Surrogate-model predictions

Task: estimate the surrogate r²SCAN+rVV10 result for tetragonal Hf2Ge(211) deposited on tetragonal Ti5Te4(110).
Answer: work of separation W_sep 1.53 J/m^2

Q: What does surrogate r²SCAN+rVV10 give for hexagonal MgB2(10-10) deposited on cubic ScPt(110)?
A: The work of separation W_sep is 3.36 J/m^2.

Task: estimate the surrogate r²SCAN+rVV10 result for tetragonal CuGaSe2(110) deposited on orthorhombic Sr2Ta2O7(010).
Answer: work of separation W_sep 0.73 J/m^2

Q: What does surrogate r²SCAN+rVV10 give for P6/mmm TiB2(10-12) on Pm-3m CoAl(100)?
A: The work of separation W_sep is 5.68 J/m^2.

Task: estimate the surrogate r²SCAN+rVV10 result for the Ag(111)–Ga2O3(11−20) (corundum structure) interface (remark: this method failed a lab check: a work of adhesion's change between two substrates).
Answer: work of separation W_sep 0.86 J/m^2

Q: What does surrogate r²SCAN+rVV10 give for hexagonal PdTe(10-11) deposited on cubic AgBr(111) (remark: this method failed a lab check: work of separation)?
A: The work of separation W_sep is 0.77 J/m^2.

Task: estimate the surrogate r²SCAN+rVV10 result for hexagonal Ru(0001) deposited on orthorhombic ZrPtGe(001).
Answer: work of separation W_sep 4.13 J/m^2

Q: What does surrogate r²SCAN+rVV10 give for F-43m NiMnSb(100) on P63/mmc BaAgP(10-10) (remark: this method failed a lab check: work of separation)?
A: The work of separation W_sep is 1.66 J/m^2.